{"formula": "Ti6V14Ga11Au", "sg": "Pmma", "xc": "ML-PBEsol", "cell volume per atom [Å³/atom]": 14.2}
{"formula": "BiCuTiO4", "sg": "Cmme", "xc": "ML-r2SCAN+rVV10", "Poisson's ratio ν": 0.330}
{"formula": "NiPdCl6", "sg": "P-31m", "xc": "ML-r2SCAN+U+rVV10", "hole effective mass m_h* in the (001) plane [m_0]": 4.1}
{"formula": "BiAsSe", "sg": "Pnma", "xc": "ML-r2SCAN+rVV10", "solar absorptance α_s (opaque) [%]": 49.9}
{"formula": "CuAgZn6", "sg": "Pmm2", "xc": "ML-r2SCAN", "interband ε_2 at 2 eV": 20.6}
{"formula": "Ac2GeMoO8", "sg": "I-4", "xc": "ML-r2SCAN", "R (below E_g)": 0.113}
{"formula": "Y2RuZn3", "sg": "Pmm2", "xc": "ML-r2SCAN", "remark": "probably metallic, and in good metals electrons carry most of the heat", "lower limit of lattice thermal conductivity [W m-1 K-1]": 0.647}
{"formula": "Ca8Zn2Ag", "sg": "C2/m", "xc": "ML-r2SCAN", "luminous transmittance T_lum for a 10 nm thin film [%]": 52.0}